Surrogate-model predictions for possibly hypothetical materials (not first-principles results).

When the (20$\bar{1}$) surface of TaZnBiCaO$_6$ [P2$_1$/m, no. 11] is calculated with ML-r2SCAN meta-GGA, the ionization energy is 5.60 eV.
We ran ML-r2SCAN meta-GGA on the (10$\bar{1}$) surface of Sc$_5$GaBe$_2$Si$_2$N$_{10}$ [P2$_1$, no. 4] and found that its ionization energy is 4.47 eV.
When the (111) face of cubic K2PtCl6 [Fm-3m, No. 225] is calculated with ML-r2SCAN+rVV10, the ionization energy is 6.98 eV.
We ran ML-r2SCAN+rVV10 on the (100) surface of Si$_3$Te$_4$ [P2$_1$2$_1$2$_1$, no. 19] and found that its ionization energy is 5.06 eV.
We ran ML-r2SCAN meta-GGA on the (001) surface of Ca$_3$B$_2$O$_6$ [I$\bar{4}$m2, no. 119] and found that its ionization energy is 5.37 eV.
We ran ML-DFT (PBEsol) on the (111) surface of Ba3Sr3Al4O12 [P2/m] and found that its ionization energy is 3.93 eV.
We ran ML-r2SCAN+U on the (20$\bar{2}$5) surface of Co$_{10}$Ge$_3$O$_{16}$ [R$\bar{3}$m, no. 166] and found that its ionization energy is 5.26 eV.
We ran ML-r2SCAN meta-GGA on the (101) surface of FeKSiO$_4$ [Pnma, no. 62] and found that its ionization energy is 4.65 eV.